A fitted model's guesses (not first-principles results).

ZnCuPu2O8 in No. 2 by ML-DFT-r2SCAN → hole mass 4.3 m_e
Fe2MgPu3O12 in No. 12 by ML-DFT-r2SCAN → hole mass 4.5 m_e
AgUS2(AsS4) in No. 2 by ML-DFT-r2SCAN → hole mass 3.6 m_e
ordered CsSe1.5S0.5 in No. 14 by ML-r2SCAN+rVV10 → hole mass 4.3 m_e